Cd15PdO8U8 in C2
functional: ML-hybrid DFT (HSE06)
predicted band gap: 0.00 eV

AuB6N6 in Pmm2
functional: ML-hybrid DFT (HSE06)
predicted band gap: 0.27 eV

Sr4Cd2As2O3 in P4_12_12
functional: ML-G0W0 with spin-orbit coupling
predicted band gap: 1.82 eV

TaTi2Zn3Ir2 in P4/nbm
functional: ML-hybrid DFT (HSE06)
predicted band gap: 0.00 eV

Sn2HgBi2Te3Se4 in P4/mmm
functional: ML-hybrid DFT (HSE06)
predicted band gap: 0.00 eV

HgBrF in P4/nmm
functional: ML-DD-r2SCANH with spin-orbit coupling
predicted band gap: 3.01 eV

Sr2MgTeO6 in R-3m
functional: ML-hybrid DFT (HSE06)
predicted band gap: 4.84 eV

Te3SeO12 in P-1
functional: ML-hybrid DFT (HSE06)
predicted band gap: 2.52 eV

magnesium orthostannate (Mg2SnO4) in Fd-3m
functional: ML-hybrid DFT (HSE06)
predicted band gap: 3.85 eV

Ba3La3ScTlO3F13 in C2/m
functional: ML-hybrid DFT (HSE06)
predicted band gap: 5.47 eV

C20H16Cu2N4O21V8 in P-1
functional: ML-hybrid DFT (HSE06)
predicted band gap: 2.05 eV

OCd2F8 in C2
functional: ML-hybrid DFT (HSE06)
predicted band gap: 2.95 eV

Be(AsO3)F in R32
functional: ML-hybrid DFT (HSE06)
predicted band gap: 6.39 eV

K4Ba9LiBi3Te7 in P-1
functional: ML-DD-r2SCANH with spin-orbit coupling
predicted band gap: 1.76 eV

Ag2Sn3Ge5Au10Se20 in Ibam
functional: ML-hybrid DFT (HSE06)
predicted band gap: 1.18 eV

CoPt2Cu in P4/mmm
functional: ML-hybrid DFT (HSE06)
predicted band gap: 0.00 eV

RbGa2SnSbO8 in P4_2/m
functional: ML-hybrid DFT (HSE06)
predicted band gap: 3.84 eV

Al2N in Pbcn
functional: ML-hybrid DFT (HSE06)
predicted band gap: 0.00 eV

H4YMgN3 in C222
functional: ML-hybrid DFT (HSE06)
predicted band gap: 3.71 eV

Ru6PtTe5 in C2/m
functional: ML-hybrid DFT (HSE06)
predicted band gap: 0.00 eV

PdPt4Ag in P4/mmm
functional: ML-hybrid DFT (HSE06)
predicted band gap: 0.00 eV

Na3YEr4Ag2GeO12 in P2_1/c
functional: ML-hybrid DFT (HSE06)
remark: 4f levels left out
predicted band gap: 3.71 eV

RbCdSbAs2 in P-1
functional: ML-DD-r2SCANH with spin-orbit coupling
predicted band gap: 1.45 eV

PdAlPaO6 in P312
functional: ML-hybrid DFT (HSE06)
predicted band gap: 3.13 eV